Estimates, from a fitted model

For each compound: ML-estimated Debye temperature Θ_D [K]; ML-estimated energy of formation [eV/atom]; ML-estimated thermal conductivity k [W/(m K)]; ML-estimated melting point [K]
Ag7Ge2Sb2P3, 178, -0.02, 3.5, 860
Ir0.58Rh0.36S1.98O0.02, 322, -0.51, 10, 1500
La2Pt7, 236, -0.80, 18, 2200
CrSiSe3, 262, -0.63, 2.0, 1200
BaCeO2.4S0.6 (Pnma), 313, -3.27, 2.6, 1900
Cr0.79Ru0.21, 490, 0.06, 14, 1800
SrSiP, 351, -0.82, 6.3, 1600
Mo5PSn2, 364, -0.17, 15, 1900
SrP10, 320, -0.31, 3.0, 960
Ba2Y2Cu2Si2O11 (P4/mmm), 434, -2.97, 3.5, 1800
Ta0.39V0.61, 285, -0.09, 15, 2300
NbYTiVZr (Im-3m), 234, -0.05, 12, 1500
K6Re11O36, 335, -1.76, 19, 1300
FeOPd (P-62m), 306, -0.96, 14, 1500
ErSbPt, 256, -1.27, 3.2, 2000
Sr2MnTeO6, 417, -2.44, 2.8, 1900